Surrogate-model predictions for materials that may not exist (not simulated directly).

| compound | symmetry | functional | E_coh [eV per atom] |
|---|---|---|---|
| Cs4Na2YGaF12 | R-3m, no. 166 | ML-r2SCAN meta-GGA | 4.45 |
| Er2Rh3Ga5 | Ibam, no. 72 | ML-r2SCAN meta-GGA | 4.78 |
| Fr4Si2SnTe5Se4 | P1 | ML-r²SCAN+rVV10 | 3.31 |
| Mg2PdV2 | C2/m, no. 12 | ML-r2SCAN meta-GGA | 3.57 |
| V6CoRu3Pt2O23 | Cmmm | ML-r2SCAN meta-GGA | 5.51 |
| Cr2IrSi2 | Cmcm | ML-r2SCAN meta-GGA | 5.09 |
| CoFeAl2O6 | Pc | ML-r2SCAN meta-GGA | 5.73 |
| ScSF | Cmcm, no. 63 | ML-r2SCAN meta-GGA | 5.64 |
| Cu5MgBr4 | Immm, no. 71 | ML-r2SCAN meta-GGA | 2.98 |
| Pa2RuC2 | I4/mmm, no. 139 | ML-r2SCAN meta-GGA | 7.33 |
| Y6MgZn2 | Immm, no. 71 | ML-r2SCAN meta-GGA | 3.40 |
| Sc8RhGa2 | C2/m, no. 12 | ML-r²SCAN+rVV10 | 4.60 |
| La7Ag7MoPd14Rh8 | P1, no. 1 | ML-r2SCAN meta-GGA | 4.63 |
| GeSrF6 | Fmmm, no. 69 | ML-r²SCAN+rVV10 | 4.74 |
| La4Co2Ag | Cmcm, no. 63 | ML-r2SCAN meta-GGA | 4.03 |
| Ag2PtO3 | Fddd | ML-r2SCAN meta-GGA | 3.73 |
| Sr2SnS4 | Ama2 | ML-r²SCAN+rVV10 | 4.47 |
| Ca7AgLi6O12Cl4 | Pca21, no. 29 | ML-r²SCAN+rVV10 | 4.68 |
| Ba2HgSe2 | P42/mcm, no. 132 | ML-r²SCAN+rVV10 | 3.85 |
| LiRb2YBr6 | P21/c, no. 14 | ML-r²SCAN+rVV10 | 3.70 |
| Ba2La5Mo3Se14 | C2/m, no. 12 | ML-r²SCAN+rVV10 | 5.11 |
| KLiZn2As2 | P-3m1, no. 164 | ML-r²SCAN+rVV10 | 2.61 |
| SnCa3Pd | Pm-3m, no. 221 | ML-r2SCAN meta-GGA | 3.39 |
| SiGe12Ru3Au7 | P-43m, no. 215 | ML-r2SCAN meta-GGA | 4.04 |
| C13H12MnN8 | P-1, no. 2 | ML-r²SCAN+rVV10 | 4.94 |
| V2BeAs3 | P-4m2, no. 115 | ML-r2SCAN meta-GGA | 4.03 |
| C5H13F3S3 | P-1, no. 2 | ML-r²SCAN+rVV10 | 3.78 |
| Zr6GaB3C4 | P4mm, no. 99 | ML-r2SCAN meta-GGA | 7.03 |
| MnPt | P4/mmm, no. 123 | ML-r2SCAN meta-GGA | 5.20 |
| La4Cd2AuMo | R-3m | ML-r2SCAN meta-GGA | 3.65 |
| NaLi2Ir3N6 | P63/mmc, no. 194 | ML-r2SCAN meta-GGA | 4.58 |
| Mg3Be2O5 | P21/c, no. 14 | ML-r2SCAN meta-GGA | 5.61 |